Estimates only: a machine-learned model predicted what each named method would give, and no value below is a calculation or measurement. Some random noise has been added.

According to ML-predicted r²SCAN, the dopant segregation energy (positive if the dopant prefers the semiconductor interior to every interface site) for substitutional Zn at the interface between Rh (fcc) and SiGe (100) (remark: an idealized interface) equals -1.1 eV.
Note that the ML-predicted r²SCAN segregation energy for the Cl_i defect where Er3Si5 meets Ge (110) (remark: an idealized interface) is -5.0 eV.
Applied to bromine at the oxygen position complexed with iron at the germanium position (BrO–FeGe) in rutile germanium dioxide, ML-predicted HSE06 gives the binding energy (positive if they attract) (between neutral defects) as about 3.9 eV.
In the case of a S–W defect pair (Sᵢ–W_{Si}) in zincblende SiGe (No. 216, ordered arrangement of the alloy atoms), the association energy for neutral pair from neutral constituents (> 0 is attractive) from ML-predicted HSE06 is 1.7 eV.
Property: pair binding energy for neutral pair from neutral constituents (energy released on pairing); system: the complex formed by zinc at the boron position and gold at the boron position in h-boron nitride (P63/mmc); ML-predicted HSE06 value: 1.6 eV.
If ML-predicted HSE06 is used for a nearest-neighbor Bi$_\text{O}$–C$_\text{O}$ pair in ceria (CeO$_2$), the resulting binding energy of the complex (energy cost of separating the pair) for neutral defects is 1.21 eV.
